formula & symmetry & theory & estimated energy band gap [eV] \\
\hline
NiCr2V3(PO4)6 & P1 & ML-r²SCAN+rVV10 & 0.2 \\
TaCoNiGa & F-43m & ML-r²SCAN+rVV10 & 0.0 \\